A fitted model's guesses for possibly hypothetical materials

Task: estimate the ML-r2SCAN with HSE06's shift result for Si–Hf–O glass (28.7 at.% Si, 4.7 at.% Hf and 66.7 at.% O) (remark: a learned potential made the glass; this method failed a lab check).
Answer: predicted optical band gap Eg from the Tauc plot 6.57 eV

Q: What does ML-r2SCAN with HSE06's shift give for Zr–Hf–Si–O glass (12.7 at.% Zr, 12 at.% Hf, 8.7 at.% Si and 66.7 at.% O) (remark: a learned potential made the glass; this method failed a lab check)?
A: The predicted optical band gap Eg from the Tauc plot is 5.42 eV.

Q: What does ML-r2SCAN with HSE06's shift give for Si–Al–B–O glass (21.1 at.% Si, 12.5 at.% Al, 2.1 at.% B and 64.2 at.% O) (remark: a learned potential made the glass; this method failed a lab check)?
A: The predicted optical band gap Eg from the Tauc plot is 6.61 eV.

Q: What does ML-r2SCAN with HSE06's shift give for Na–Ti–Ca–O glass (30.1 at.% Na, 11.4 at.% Ti, 10.4 at.% Ca and 48.2 at.% O) (remark: a learned potential made the glass; this method failed a lab check)?
A: The predicted optical band gap Eg from the Tauc plot is 4.42 eV.

Q: What does ML-r2SCAN with HSE06's shift give for amorphous Si53Ge24Ta13Zn10 oxide (remark: a learned potential made the glass; this method failed a lab check)?
A: The predicted optical band gap Eg from the Tauc plot is 5.43 eV.

Task: estimate the ML-r2SCAN with HSE06's shift result for AsSbSeS glass (atomic ratio As:Sb:Se:S = 17:27:53:3) (remark: a learned potential made the glass; this method failed a lab check).
Answer: predicted optical band gap Eg from the Tauc plot 1.37 eV

Q: What does ML-r2SCAN with HSE06's shift give for Nb–Al–Zr–Si–O glass (11.2 at.% Nb, 9.2 at.% Al, 7.3 at.% Zr, 5.3 at.% Si and 67 at.% O) (remark: a learned potential made the glass; this method failed a lab check)?
A: The predicted optical band gap Eg from the Tauc plot is 4.48 eV.

Task: estimate the ML-r2SCAN with HSE06's shift result for Nb–La–Al–O glass (17.2 at.% Nb, 13.6 at.% La, 2.3 at.% Al and 66.9 at.% O) (remark: a learned potential made the glass; this method failed a lab check).
Answer: predicted optical band gap Eg from the Tauc plot 4.57 eV

Task: estimate the ML-r2SCAN with HSE06's shift result for Si–Ca–Y–O–N glass (22.2 at.% Si, 14 at.% Ca, 4.9 at.% Y, 44.7 at.% O and 14.1 at.% N) (remark: a learned potential made the glass; this method failed a lab check).
Answer: predicted optical band gap Eg from the Tauc plot 5.10 eV

Q: What does ML-r2SCAN with HSE06's shift give for amorphous Ir62Ta18Al11Nb9 oxide (remark: a learned potential made the glass; this method failed a lab check)?
A: The predicted optical band gap Eg from the Tauc plot is 3.84 eV.

Task: estimate the ML-r2SCAN with HSE06's shift result for GeP glass (atomic ratio Ge:P = 7:93) (remark: a learned potential made the glass; this method failed a lab check).
Answer: predicted optical band gap Eg from the Tauc plot 1.55 eV

Q: What does ML-r2SCAN with HSE06's shift give for W–Pb–O glass (23.7 at.% W, 2.6 at.% Pb and 73.7 at.% O) (remark: a learned potential made the glass; this method failed a lab check)?
A: The predicted optical band gap Eg from the Tauc plot is 3.98 eV.